Machine-learning estimates, not calculations

We ran estimated DFT-HSE06 on W on Hf's site next to interstitial Cu in monoclinic HfO2 (P21/c) (remark: shallow levels aren't counted) and found that its transition level above valence band (+2/+1) is 3.24 eV.